Estimated by a model fitted to DFT

We ran ML-predicted r²SCAN+rVV10 on a hexagonal Pd2Ge (11-21)/bcc Nb (110) stack and found that its interfacial work of separation is 3.6 J m-2. When a fcc Au (111)/C15 MgCu2 (100) stack is calculated with ML-predicted r²SCAN+rVV10, the interfacial work of separation is 2.8 J m-2. When a bcc W (100)/xenotime TbPO4 (110) stack is calculated with ML-predicted r²SCAN+rVV10 (remark: this method failed a lab check: work of separation), the interfacial work of separation is 1.8 J m-2. We ran ML-predicted r²SCAN+rVV10 on a TaN (10-11) (P-62m)/tetragonal Pd4S (001) stack and found that its interfacial work of separation is 3.3 J m-2. We ran ML-predicted r²SCAN+rVV10 on a cubic InSb (100)/tetragonal SnO2 (110) stack and found that its interfacial work of separation is 1.1 J m-2. When an α-V2C (111)/rhombohedral AgInO2 (01-12) stack is calculated with ML-predicted r²SCAN+rVV10 (remark: this method failed a lab check: work of separation), the interfacial work of separation is 2.9 J m-2. We ran ML-predicted r²SCAN+rVV10 on a rhombohedral Ni3Se2 (10-11)/zircon-type ZrSiO4 (110) stack (remark: this method failed a lab check: work of separation) and found that its interfacial work of separation is 0.4 J m-2. When a cubic Ir (110)/tetragonal WSi2 (110) stack is calculated with ML-predicted r²SCAN+rVV10, the interfacial work of separation is 5.3 J m-2.